Estimated by a model fitted to DFT

polar orthorhombic HfO2 [Pca2_1, #29], Hf-site W next to Hf-site Sc
functional: estimated DFT-HSE06
remark: shallow levels aren't counted
ε(0/−) − Ev: 3.67 eV

4H-SiC [P63mc], Cl on C's site next to Re on C's site
functional: ML-DFT-HSE06
Eb ((Cl_C–Re_C)^× from Cl_C^× + Re_C^×, positive = bound): 1.14 eV